Predictions of a model fitted to DFT for materials that may not exist (not first-principles results)

Crystal	Space group	Functional	Result
GaAs0.1875P0.8125/InAs on GaAs(001)	-	ML-HSE06+SOC	estimated energy gap of GaAs0.1875P0.8125 1.7 eV
CaAmZrSbO7	#2	ML-DFT-r2SCAN	formation energy with SOC -2.9 eV atom⁻¹
GeSn2F8	C2/m	ML-r2SCAN+rVV10	bulk modulus B 20 GPa
Ni2CuO2I2	#139	ML-r2SCAN+rVV10	in-plane (ab) hole effective mass 0.5 mₑ
Cd3AsSe4Br	#186	ML-r2SCAN+rVV10 and r2SCAN	maximum piezoelectric strain constant in shear 7 pC/N
ScTiAu	#129	ML-DFT-r2SCAN	stiffness matrix element C12 82 GPa
ZrRu2B2	#127	ML-DFT-r2SCAN	ω_p,max 4.4 eV
Sr2AgAuSb2	#156	ML-r2SCAN+rVV10	absorption cross section per unit volume of a small sphere in water from 400 to 700 nm 11 μm²/μm³